Calculated results with some random noise added

## diamond cubic silicon, Au on a lattice site next to N on a lattice site (AuSi–NSi)
approximate HSE06 hybrid DFT results
Eb (isolated defects minus complex) for Au_Si^{0} + N_Si^{+} → (Au_Si–N_Si)^{+}: 1.58 eV

## zincblende gallium(III) arsenide, antisite Ga on the As sublattice next to S replacing As (GaAs–SAs)
approximate HSE06 hybrid DFT results
Eb (isolated defects minus complex) for Fermi level at the conduction band minimum: 0.76 eV

## α-quartz silicon dioxide, Zn diffusing interstitially, charge state 0
approximate r2SCAN meta-GGA results
migration barrier along [0 0 1]: 0.32 eV

## alpha-aluminum oxide (space group #167), C replacing O next to Cl replacing O (CO–ClO)
approximate HSE06 hybrid DFT results
Eb (isolated defects minus complex) for C_O^{-} + Cl_O^{+} → (C_O–Cl_O)^{0}: 1.29 eV

## Cu2O (space group Pn-3m), Mg on Cu's site next to Mg on Cu's site
approximate HSE06 hybrid DFT results
remark: the host may rearrange around Mg_Cu–Mg_Cu(0)
Eb (isolated defects minus complex) for Mg_Cu^{0} + Mg_Cu^{0} → (Mg_Cu–Mg_Cu)^{0}: 1.84 eV

## MgO (magnesia) (space group #225), Ga replacing Mg next to Li replacing Mg (GaMg–LiMg)
approximate HSE06 hybrid DFT results
Eb (isolated defects minus complex) for Ga_Mg^{+} + Li_Mg^{0} → (Ga_Mg–Li_Mg)^{+}: 0.37 eV

## bixbyite scandia, P diffusing interstitially, charge state +5
approximate HSE06 hybrid DFT results
remark: r2SCAN's barrier changed by -0.66 eV from the smaller supercell to the larger, so it may not be converged in the cell's size
3D migration barrier: 2.41 eV

## hexagonal boron nitride, Be diffusing interstitially, charge state +2
approximate HSE06 hybrid DFT results
migration barrier within the (0 0 1) plane: 0.36 eV